Y2GaF [No. 63] by ML-DFT-r2SCAN => plasmonic quality −ε1/ε2 at 633 nm 0.06
Ba2Pd4Bi3Sb [No. 115] by ML-r²SCAN+rVV10 => plasmonic quality −ε1/ε2 at 633 nm 0.60
ZnPbAl [No. 123] by ML-DFT-r2SCAN => plasmonic quality −ε1/ε2 at 633 nm 1.82
RhCdGe2 [No. 26] by ML-DFT-r2SCAN => plasmonic quality −ε1/ε2 at 633 nm 0.03
ZrTiO2 [No. 194] by ML-DFT-r2SCAN => plasmonic quality −ε1/ε2 at 633 nm 0.05
Zn2Al7 [No. 162] by ML-DFT-r2SCAN => plasmonic quality −ε1/ε2 at 633 nm 1.34
ZnNi4Sn [F-43m] by ML-DFT-r2SCAN => plasmonic quality −ε1/ε2 at 633 nm 0.56
La2RuAgC [No. 123] by ML-DFT-r2SCAN => plasmonic quality −ε1/ε2 at 633 nm 0.18
SrCaMgSi [No. 160] by ML-r²SCAN+rVV10 => plasmonic quality −ε1/ε2 at 633 nm 0.07
La3Mg4Zn7 [No. 12] by ML-DFT-r2SCAN => plasmonic quality −ε1/ε2 at 633 nm 0.50
Sr2IrAl [R3m] by ML-r²SCAN+rVV10 => plasmonic quality −ε1/ε2 at 633 nm 0.19
Nb3InCu4Pd2 [No. 166] by ML-DFT-r2SCAN => plasmonic quality −ε1/ε2 at 633 nm 0.17
Pm3Se [No. 63] by ML-DFT-r2SCAN => plasmonic quality −ε1/ε2 at 633 nm 0.14
Al3Pt [No. 63] by ML-DFT-r2SCAN => plasmonic quality −ε1/ε2 at 633 nm 0.14
Sc3GeTe2 [No. 12] by ML-DFT-r2SCAN => plasmonic quality −ε1/ε2 at 633 nm 0.00
Mg3Ag12Pt [No. 123] by ML-DFT-r2SCAN => plasmonic quality −ε1/ε2 at 633 nm 3.65
NaAs2 [No. 139] by ML-DFT-r2SCAN => plasmonic quality −ε1/ε2 at 633 nm 0.19
Mg5Pb2Si2 [Cmce] by ML-DFT-r2SCAN => plasmonic quality −ε1/ε2 at 633 nm 0.11
Ba3Mn2Sn [P4/mmm] by ML-DFT-r2SCAN => plasmonic quality −ε1/ε2 at 633 nm 0.16
YCuIr [No. 74] by ML-DFT-r2SCAN => plasmonic quality −ε1/ε2 at 633 nm 0.07
Ba2WGa3Al4 [No. 115] by ML-DFT-r2SCAN => plasmonic quality −ε1/ε2 at 633 nm 0.04
Ba2AgAu4Al3 [No. 115] by ML-DFT-r2SCAN => plasmonic quality −ε1/ε2 at 633 nm 0.65
Y2Au5Si3 [No. 36] by ML-DFT-r2SCAN => plasmonic quality −ε1/ε2 at 633 nm 0.00
Ho11Hf8Zr22Ag4Hg27 [No. 83] by ML-DFT-r2SCAN => plasmonic quality −ε1/ε2 at 633 nm 0.04